formula & symmetry & theory & remark & result \\
\hline
NaTbSe2(11-20) [R-3m] covered by orthorhombic SrCaGe(001) & - & ML-r2SCAN+rVV10 with HSE06 band edges & 4f levels left out & valence offset (film less substrate) 2.1 eV \\
Cu(001) deposited on lithiophosphate-structured Li3PO4(010) & - & ML-r2SCAN+rVV10 with HSE06 band edges & - & electron barrier 4.1 eV \\
a-HfO2 with a GaZn metal gate, interfacial oxygen 2 nm⁻² & - & ML-DFT (r2SCAN) & a learned potential made the glass; this method failed a lab check & effective work function 4.2 eV \\
S solute in Cu at 750 K & - & ML-DFT (r2SCAN) & - & free energy of segregation to grain boundaries -0.9 eV \\
rhombohedral ReB2 (rhenium diboride) & R-3m & ML-DFT (r2SCAN) & - & shear modulus 249 GPa \\
Cmcm LaRh(010) on Pnma SrZnO2(100), fit 4 & - & ML-r2SCAN+rVV10 with HSE06 band edges & this method failed a lab check & electron barrier 0.6 eV \\
a-HfO2 with a largely disordered LuPt metal gate, interfacial oxygen 4.5 nm⁻² & - & ML-DFT (r2SCAN) & a learned potential made the glass; this method failed a lab check & effective work function 3.7 eV \\
rhombohedral ScCl3(0001) covered by monoclinic ZrSe3(001) & - & ML-r2SCAN+rVV10 with HSE06 band edges & - & valence offset (film less substrate) 3.2 eV \\